Surrogate-model predictions

compound, space group, case, functional, remark, result
CuAu-type InGaAs2, -, "nearest-neighbor pair of yttrium in place of one gallium atom and substitutional sodium on the gallium sublattice, an ordered alloy", ML-estimated HSE06, shallow levels aren't counted, -1/-2 thermodynamic level (from VBM) 0.26 eV
zinc-blende GaP, -, O_P substitutional defect and Mg on the Ga sublattice side by side, surrogate HSE06, shallow levels aren't counted, transition level above valence band (0/-1) 1.83 eV
"SiGe, ordered as zinc blende (the real alloy is random)", -, nearest-neighbor pair of interstitial nitrogen and phosphorus on the silicon site, surrogate HSE06, shallow levels aren't counted, +1/0 level relative to the VBM 0.09 eV
α-quartz SiO2, -, interstitial H next to interstitial Li, ML-HSE06, shallow levels aren't counted, transition level above valence band (+2/0) 3.59 eV
rhombohedral LaAlO3, R-3c, B_Al substitutional defect next to the N_O substitutional defect, ML-HSE06, shallow levels aren't counted, ε(+1/0) above the valence band maximum 1.72 eV
bixbyite Sc2O3, -, As substituting for Sc adjacent to the Sr_Sc substitutional defect, ML-estimated HSE06, shallow levels aren't counted, ε(+1/-1) referenced to the valence band edge 3.17 eV
bixbyite In2O3, -, N at an interstitial site and K at a site normally held by In side by side, surrogate HSE06, shallow levels aren't counted, thermodynamic charge transition level (+2/+1) from the valence band 0.08 eV
bulk hexagonal BN, -, complex of Ba in place of one B atom and interstitial O, ML-estimated HSE06, shallow levels aren't counted, "+1/0 level, VBM-referenced 1.65 eV"
monoclinic HfO2, -, B on the Hf sublattice paired with P on the Hf sublattice at nearest-neighbour distance, ML-HSE06, shallow levels aren't counted, transition level above valence band (-2/-4) 5.24 eV
cubic Y2O3, Ia-3, Zr substituting for Y paired with a Na interstitial, ML-estimated HSE06, shallow levels aren't counted, +2/+1 charge-state transition energy above the VBM 4.82 eV
zinc-blende InP, -, P_In substitution beside a Nb atom occupying an In site, ML-predicted HSE06, shallow levels aren't counted, transition level above valence band (+4/+3) 0.08 eV
monoclinic ZrO2, -, "magnesium in place of one zirconium atom paired with an extra, interstitial carbon atom", ML-predicted HSE06, shallow levels aren't counted, ε(-1/-2) above the valence band maximum 3.7 eV
zinc-blende GaAs, F-43m, W_Ga-N_i pair, surrogate HSE06, shallow levels aren't counted, transition level above valence band (+2/+1) 0.52 eV
ceria (CeO2), -, one Re atom in place of a host Ce atom with the Cl_O substitutional defect as its nearest neighbour, estimated HSE06, shallow levels aren't counted, transition level above valence band (+1/0) 2.99 eV
beta-Si3N4, P63/m, Ta at a site normally held by Si as a nearest neighbour of interstitial H, estimated HSE06, shallow levels aren't counted, ε(+2/0) − E_V 2.11 eV
3C-SiC, F-43m, extra Cr atom between lattice sites in the first coordination shell of a single Cl atom replacing C, ML-HSE06, shallow levels aren't counted, (+3/+2) level measured from the valence band maximum 1.17 eV
α-Al2O3, -, K_i interstitial beside Ga on the Al site, surrogate HSE06, shallow levels aren't counted, position of the +1/-1 level above the VBM 6.71 eV
2H-MoS2, -, C_Mo-Na_Mo complex, ML-predicted HSE06, shallow levels aren't counted, -2/-3 ionization level above the VBM 1.06 eV
zinc-blende ZnS, -, silver on the zinc site paired with niobium replacing a zinc atom, ML-estimated HSE06, shallow levels aren't counted, position of the 0/-1 level above the VBM 2.91 eV
diamond-cubic Ge, Fd-3m, Pt occupying one Ge site directly beside a single Nb atom replacing Ge, estimated HSE06, shallow levels aren't counted, position of the +1/0 level above the VBM 0.24 eV
rutile SnO2, -, substitutional Be on the Sn sublattice paired with a Ca_Sn substitution, ML-estimated HSE06, shallow levels aren't counted, ε(-3/-4) referenced to the valence band edge 2.77 eV
diamond, -, C vacancy next to a Li atom at an interstitial site, ML-HSE06, shallow levels aren't counted, (-1/-2) level measured from the valence band maximum 4.87 eV
rutile GeO2, P42/mnm, W substituting for Ge directly beside Fe at an interstitial site, ML-HSE06, shallow levels aren't counted, "+5/+4 level, VBM-referenced 0.09 eV"
zinc-blende CdTe, -, complex of Ag at a Cd site and Na at a Cd site, ML-estimated HSE06, shallow levels aren't counted, energy of the 0/-1 transition above the valence band top 0.09 eV